Estimated by a model fitted to DFT

## cubic CaF2, Li on Ca's site next to interstitial Cr
ML-estimated HSE06 results
binding energy (positive if they attract) (Li_Ca(-1) + Cr_i(+1) → Li_Ca–Cr_i(0)): 1.06 eV

## β-Ga2O3 (C2/m), 1NN complex of the Fe_Ga substitutional defect with interstitial N
ML-estimated HSE06 results
charge-neutral pair binding energy: 0.28 eV

## monoclinic ZrO2, F_O-W_Zr complex
ML-HSE06 results
pair binding energy at total charge +1: 0.02 eV

## cubic GaSb, first-neighbour pair formed by substitutional Ti on the Ga site and substitutional Zr on the Ga site
surrogate HSE06 results
binding energy (positive if they attract) (Ti_Ga(+1) + Zr_Ga(+1) → Ti_Ga–Zr_Ga(+2)): -0.18 eV

## HfSiO4 (I41/amd), titanium atom occupying a silicon site paired with an extra, interstitial potassium atom
ML-HSE06 results
binding energy (positive if they attract) (Ti_Si(-1) + K_i(+1) → Ti_Si–K_i(0)): 0.8 eV

## wurtzite AlN (P63mc), Sn_Al-Co_i complex
surrogate HSE06 results
binding energy of the complex formed via Sn_Al(+1) + Co_i(0) → Sn_Al–Co_i(+1): 0.47 eV

## baddeleyite-type hafnia, Nb substituting for Hf adjacent to an interstitial vanadium atom
ML-predicted HSE06 results
Eb ((Nb_Hf–vanadiumᵢ)²⁺ from Nb_Hf⁺ + vanadiumᵢ⁺, > 0 is attractive): 0.1 eV

## rock-salt MgO, nearest-neighbor pair of a F atom at an interstitial site and B on the Mg site
ML-HSE06 results
binding energy (Fermi level at the valence band's top): 0.9 eV

## α-quartz SiO2, nearest-neighbour configuration of N at a site normally held by O and the Ag_Si substitutional defect
ML-predicted HSE06 results
binding energy (positive if they attract) (Fermi level at mid-gap): 1.75 eV

## diamond cubic Si (Fd-3m), substitutional Ga dopant neighboring the vanadium interstitial
ML-predicted hybrid DFT (HSE06) results
E_bind (positive if bound) for Ga_Si^- + vanadium_i^2+ ⇌ (Ga_Si-vanadium_i)^+: 1.1 eV

## wurtzite GaN, complex of substitutional C on the Ga site and substitutional Sr on the Ga site at nearest-neighbour separation
surrogate HSE06 results
neutral complex dissociation energy: 3.91 eV

## 3C-SiC (F-43m), nearest-neighbor pair of scandium replacing a silicon atom and beryllium in place of one silicon atom
surrogate HSE06 results
neutral binding energy: 0.89 eV